Estimates, from a fitted model

ML-estimated bandgap [eV]
Bi1.54Sb0.46Te3 is 0.15
Cd2Os2Se7 (Fd-3m) is 0.39
LiZr₂Bi₀.₉Fe₀.₁O₆ is 2.75
CsS2 is 2.59
KCu₂.₃Na₀.₇Te₂ (C2/m) is 1.41
Cs₅Li₆Sc₁₁O₂₂ is 5.31
CuTe1.88Hf0.12I is 1.08
Si₆Sb is 0.81
Ba₃B₁.₂Ga₀.₈N₄ is 2.59
ZnAl₂GeS₆ is 3.37
K₀.₂₅Cs₀.₇₅TbTe₂ is 2.15
ScAg₃S₃ (R3̄) is 1.50
RbDyGeS₄ is 3.12
Ba₂AgNO₅ is 2.83
Cs₂AgBiBr₅.₆I₀.₄ is 2.20
DyH₂BrO₂ is 5.36
KCuGeSe₃ is 1.52
Pr₂SnO₅ is 4.07
Y3IO4 is 4.96
Eu2CN2O2 is 2.60
Nd10Pb6S4.2Se16.8 is 1.13
Mn₂Bi₆S₁₃ is 0.80
CdGa₂Te₂.₂₅Se₁.₇₅ is 1.91
In₈HgTe₁₃ is 0.92